Surrogate-model predictions

R-3m Bi4Se3(0001) on P63/mmc TaS2(0001) / surrogate r2SCAN+rVV10 / work of separation 0.48 J/m²